Formula & Theory & Remark & Mass density (ρ) [g/cc] \\
\hline
amorphous tantalum-phosphorus-carbon (81 at.% Ta, 13 at.% P and 6 at.% C) & ML-r2SCAN & a learned potential made the glass & 14.92 \\
amorphous Co71P21Al3Ta5 & ML-r2SCAN & a learned potential made the glass & 8.63 \\
amorphous antimony-selenium-sulfur (42 at.% Sb, 37 at.% Se and 21 at.% S) & ML-r2SCAN+rVV10 & a learned potential made the glass & 4.87 \\
amorphous Zn$_{32}$Ga$_{6.1}$W$_{5.2}$O$_{56.7}$ & ML-r2SCAN+rVV10 & a learned potential made the glass & 5.86 \\
amorphous copper-iron-aluminum (72 at.% Cu, 17 at.% Fe and 11 at.% Al) & ML-r2SCAN & a learned potential made the glass & 7.98 \\
amorphous Ge35As27Te29Se9 & ML-r2SCAN+rVV10 & a learned potential made the glass & 5.15 \\
amorphous IGZO (In:Zn:Ga = 69:21:10) & ML-r2SCAN+rVV10 & a learned potential made the glass & 6.54 \\
amorphous Al14Se56Te30 & ML-r2SCAN+rVV10 & a learned potential made the glass & 4.69 \\
amorphous Si$_{23.9}$Al$_{7}$B$_{4.2}$O$_{64.8}$ & ML-r2SCAN+rVV10 & a learned potential made the glass & 2.25 \\
amorphous Ti$_{32.4}$Sr$_{4}$O$_{53.5}$N$_{10.2}$ & ML-r2SCAN+rVV10 & a learned potential made the glass & 4.10 \\
amorphous W63Ta20Pt17 & ML-r2SCAN & a learned potential made the glass & 16.65 \\
amorphous La52B31Al17 oxide & ML-r2SCAN+rVV10 & a learned potential made the glass & 4.98 \\
amorphous germanium-phosphorus-tellurium-selenium (43 at.% Ge, 5 at.% P, 44 at.% Te and 8 at.% Se) & ML-r2SCAN+rVV10 & a learned potential made the glass & 5.27 \\
amorphous iron-cobalt-aluminum-boron (78 at.% Fe, 10 at.% Co, 8 at.% Al and 4 at.% B) & ML-r2SCAN & a learned potential made the glass & 7.32 \\
amorphous Y$_{12.2}$Hf$_{9.5}$Zr$_{9.5}$Si$_{6.8}$O$_{45.8}$N$_{16.1}$ & ML-r2SCAN+rVV10 & a learned potential made the glass & 6.05 \\
amorphous Sn$_{21.7}$Zn$_{10.3}$Ge$_{4.8}$O$_{63.2}$ & ML-r2SCAN+rVV10 & a learned potential made the glass & 6.12 \\
amorphous Si32Al29La22Y17 oxide & ML-r2SCAN+rVV10 & a learned potential made the glass & 4.13 \\
amorphous Zr$_{14.6}$Ta$_{8.9}$Hf$_{5.1}$Si$_{3.2}$O$_{68.2}$ & ML-r2SCAN+rVV10 & a learned potential made the glass & 6.53 \\
amorphous Hf$_{28}$Zr$_{8.4}$O$_{45.2}$N$_{18.4}$ & ML-r2SCAN+rVV10 & a learned potential made the glass & 8.92 \\
amorphous silicon-arsenic-boron (64 at.% Si, 28 at.% As and 8 at.% B) & ML-r2SCAN+rVV10 & a learned potential made the glass & 3.82 \\
amorphous Sr$_{21}$Hf$_{19.4}$O$_{59.7}$ & ML-r2SCAN+rVV10 & a learned potential made the glass & 6.64 \\
melt-quenched amorphous SiPOxNy (Si:P = 89:11, O:N = 50:50) & ML-r2SCAN+rVV10 & a learned potential made the glass & 2.74 \\
amorphous TaTe & ML-r2SCAN+rVV10 & a learned potential made the glass & 8.97 \\
amorphous Sn$_{22}$Al$_{11.9}$Zn$_{2.2}$O$_{64}$ & ML-r2SCAN+rVV10 & a learned potential made the glass & 5.69 \\
amorphous Si$_{18.5}$Hf$_{8.5}$B$_{5.1}$Ti$_{2.1}$O$_{65.8}$ & ML-r2SCAN+rVV10 & a learned potential made the glass & 3.86 \\
amorphous (Ti$_{0.79}$Zr$_{0.21}$)O$_{2}$ & ML-r2SCAN+rVV10 & a learned potential made the glass & 4.30 \\
amorphous Fe87B7Nb6 & ML-r2SCAN & a learned potential made the glass & 7.66 \\
amorphous Ti$_{15.2}$Nb$_{11.5}$Ba$_{7.1}$O$_{66.2}$ & ML-r2SCAN+rVV10 & a learned potential made the glass & 4.54 \\
amorphous iron-cobalt-phosphorus (58 at.% Fe, 27 at.% Co and 15 at.% P) & ML-r2SCAN & a learned potential made the glass & 7.57 \\
amorphous In62Ge20Zr18 oxide & ML-r2SCAN+rVV10 & a learned potential made the glass & 6.12 \\
amorphous Si$_{36}$Mg$_{3.6}$O$_{30.2}$N$_{30.2}$ & ML-r2SCAN+rVV10 & a learned potential made the glass & 2.77 \\
amorphous Sn51Ge49 oxide & ML-r2SCAN+rVV10 & a learned potential made the glass & 5.37 \\